{"formula": "Cu2In2Te3S", "sg": "C2", "case": "interstitial Li", "xc": "an ML model of the study of a defect (r2SCAN+rVV10, against HSE06's band edges)", "remark": "further charges may be stable", "mid-gap defect formation energy in the most favourable chemical-potential limit [eV]": 1.0}